amorphous Ta44La34Y16Si6 oxide
functional: ML-r²SCAN with HSE06's shift
remark: a learned potential made the glass; this method failed a lab check
estimated E_Tauc: 5.10 eV

Ti–B–O–N glass (36.3 at.% Ti, 4 at.% B, 21.5 at.% O and 38.2 at.% N)
functional: ML-r²SCAN with HSE06's shift
remark: a learned potential made the glass; this method failed a lab check
estimated E_Tauc: 2.81 eV

Zr–Hf–O–N glass (27.8 at.% Zr, 7.9 at.% Hf, 50.2 at.% O and 14.1 at.% N)
functional: ML-r²SCAN with HSE06's shift
remark: a learned potential made the glass; this method failed a lab check
estimated E_Tauc: 3.60 eV

Zr–Al–O–N glass (25.9 at.% Zr, 14.6 at.% Al, 31.6 at.% O and 28 at.% N)
functional: ML-r²SCAN with HSE06's shift
remark: a learned potential made the glass; this method failed a lab check
estimated E_Tauc: 3.31 eV

GeAsTe glass (atomic ratio Ge:As:Te = 54:13:33)
functional: ML-r²SCAN with HSE06's shift
remark: a learned potential made the glass; this method failed a lab check
estimated E_Tauc: 0.34 eV

Si–Nb–Ca–O glass (25.2 at.% Si, 6.2 at.% Nb, 1.3 at.% Ca and 67.3 at.% O)
functional: ML-r²SCAN with HSE06's shift
remark: a learned potential made the glass; this method failed a lab check
estimated E_Tauc: 4.88 eV

SnGeTe glass (atomic ratio Sn:Ge:Te = 13:26:61)
functional: ML-r²SCAN with HSE06's shift
remark: a learned potential made the glass; this method failed a lab check
estimated E_Tauc: 0.32 eV

Hf–Al–Si–Ta–O glass (15.2 at.% Hf, 7.4 at.% Al, 6.1 at.% Si, 5.1 at.% Ta and 66.3 at.% O)
functional: ML-r²SCAN with HSE06's shift
remark: a learned potential made the glass; this method failed a lab check
estimated E_Tauc: 5.20 eV